Machine-learning estimates for possibly hypothetical materials:

[ML-DD-RSH-CAM] Zn₃BeSe₄ in P4̄3m, Mn(Be) defect (remark: further charges may be stable): donor level (0/1+) above Ev = 0.0 eV
[ML-r²SCAN+D4] MnS in Fm-3m, (210) surface: specific surface energy = 0.7 J/m^2
[ML-HSE06] GeH₃₀C₃₄ in C2/c: high-frequency dielectric constant ε∞ = 2.8
[ML-r2SCAN] amorphous SiO₂/HfO₂ with a mixed-oxide dipole layer (75% Ba, 25% Hg) (remark: a learned potential made the glass; this method failed a lab check; the HfO2 is largely crystalline): ΔVth = -1.32 V
[ML-r2SCAN] FrBa₂MoPd₂O₈ in Cm, (010) facet, from the bulk band edges: VBM depth below vacuum = 4.3 eV
[ML-r2SCAN] Ba₄Tm₆O₁₃ in Iba2, (100) facet (remark: 4f levels left out): VBM depth below vacuum = 4.6 eV
[ML-r²SCAN+D3] amorphous gallium-germanium-arsenic-antimony-selenium (21 at.% Ga, 7 at.% Ge, 23 at.% As, 22 at.% Sb and 27 at.% Se) (remark: a learned potential made the glass): energy of formation = -0.2 eV atom⁻¹
[ML-r2SCAN] GaN (101̄0)/Ni₂Ge interface: interfacial energy = 1.7 J/m^2
[ML-r2SCAN] Sr₂La₂Mg₃Sc₄In₄ in P2₁/m: predicted band gap = 0.0 eV
[ML-HSE06] CaZnTeO₆ in P312: high-frequency dielectric constant ε∞ = 3.5
[ML-HSE06 with spin–orbit coupling] Al₀.₃₇₅Ga₀.₆₂₅P/Al₀.₃₇₅Ga₀.₆₂₅As₀.₄₃₇₅Sb₀.₅₆₂₅ heterojunction, strained to GaAs (001) (remark: this method failed a lab check): conduction band offset ΔEc (positive if lower in the first layer) = 0.3 eV
[ML-r2SCAN] Sr₂OsH₆ in Fm3̄m, (111) facet, from the bulk band edges: VBM depth below vacuum = 3.3 eV